# Machine-learning estimates (not calculations)

film of Pd (111) on Ti$_{2}$N (110) | ML-r²SCAN+rVV10 (remark: this method failed a lab check) | work of separation: 4.38 J/m²
film of Mg (0001) on NiSi (210) | ML-r²SCAN+rVV10 (remark: this method failed a lab check) | work of separation: 2.14 J/m²
film of CoAl (110) on Mo-terminated MoC (0001) | ML-r²SCAN+rVV10 (remark: this method failed a lab check) | work of separation: 4.58 J/m²
film of Zn (0001) on SnO$_{2}$ (101) | ML-r²SCAN+rVV10 (remark: this method failed a lab check) | work of separation: 1.15 J/m²
Cu(111) on TiN(001) (rock salt structure) | ML-r²SCAN+rVV10 (remark: this method failed a lab check) | work of separation: 1.92 J/m²
film of Ba (110) on CaTiO$_{3}$ (001) | ML-r²SCAN+rVV10 (remark: this method failed a lab check) | work of separation: 1.39 J/m²
film of Be (0001) on C49-type TiSi$_{2}$ (010) | ML-r²SCAN+rVV10 (remark: this method failed a lab check) | work of separation: 2.64 J/m²
film of CoAl (110) on MgWO$_{4}$ (−111) | ML-r²SCAN+rVV10 (remark: this method failed a lab check) | work of separation: 1.03 J/m²
film of Sb (0001) on LiCl (110) | ML-r²SCAN+rVV10 (remark: this method failed a lab check) | work of separation: 0.22 J/m²
film of Pb (001) on Hf-terminated SrHfO$_{3}$ (010) | ML-r²SCAN+rVV10 (remark: this method failed a lab check) | work of separation: 0.55 J/m²
film of TiN (001) on PbWO$_{4}$ (101) | ML-r²SCAN+rVV10 (remark: this method failed a lab check) | work of separation: 0.71 J/m²
film of Sb (0001) on LaAlO$_{3}$ (10−14) | ML-r²SCAN+rVV10 (remark: this method failed a lab check) | work of separation: 0.39 J/m²
film of Ru (0001) on LaB$_{6}$ (111) | ML-r²SCAN+rVV10 (remark: this method failed a lab check) | work of separation: 3.14 J/m²
Cu3Au(111) on GeO2(0001) (quartz structure) | ML-r²SCAN+rVV10 (remark: this method failed a lab check) | work of separation: 0.40 J/m²
film of Ir (001) on BaF$_{2}$ (111) | ML-r²SCAN+rVV10 (remark: this method failed a lab check) | work of separation: 0.66 J/m²
film of Y (0001) on W$_{2}$C (111) | ML-r²SCAN+rVV10 (remark: this method failed a lab check) | work of separation: 3.57 J/m²
film of Al (001) on Mo$_{2}$C (111) | ML-r²SCAN+rVV10 (remark: this method failed a lab check) | work of separation: 3.31 J/m²
film of NiAl (110) on MoC (10−11) | ML-r²SCAN+rVV10 (remark: this method failed a lab check) | work of separation: 3.22 J/m²
K(110) on CaO(110) (rock salt structure) | ML-r²SCAN+rVV10 (remark: this method failed a lab check) | work of separation: 0.68 J/m²
film of Co (0001) on rutile-type SiO$_{2}$ (100) | ML-r²SCAN+rVV10 (remark: this method failed a lab check) | work of separation: 0.48 J/m²
film of Ir (001) on TaN-terminated Ta$_{2}$N (11−21) | ML-r²SCAN+rVV10 (remark: this method failed a lab check) | work of separation: 5.65 J/m²
film of Zn (0001) on Pd$_{2}$Si (0001) | ML-r²SCAN+rVV10 (remark: this method failed a lab check) | work of separation: 2.10 J/m²
film of Ag (111) on Na$_{2}$O (110) | ML-r²SCAN+rVV10 (remark: this method failed a lab check) | work of separation: 0.87 J/m²
film of Sn (100) on LiCl (001) | ML-r²SCAN+rVV10 (remark: this method failed a lab check) | work of separation: 0.25 J/m²